Estimates, from a fitted model

Columns: ML-estimated thermal conductivity [W/(m K)]; ML-estimated polycrystalline Young's modulus [GPa]; ML-estimated highest Raman-active frequency [THz]
vanadium iron osmium antimonide VFe0.2Os0.8Sb is 7.5 140 8.1
Zr0.7695Si0.0405O2 is 4.29 190 25
Al2Te0.5Mo0.5O6 is 7.2 280 28
Ta3Pt3Re8 intermetallic is 14.3 360 6.3
barium strontium zirconium sulfide Ba3.2Sr0.8Zr3S10 is 0.88 80 13
SrC2O2P2 is 2.71 44 47
Ba2H6SeO8 is 1.22 39 77
VNiAs is 3.53 180 9.6